Machine-learning estimates, not calculations

formula & system & method & remark & CBM-referenced depth of ε(-4/-5) [eV] \\
\hline
α-Al2O3 & La on the Al sublattice directly beside the O-on-Al substitution & estimated HSE06 & shallow levels aren't counted & 0.57 \\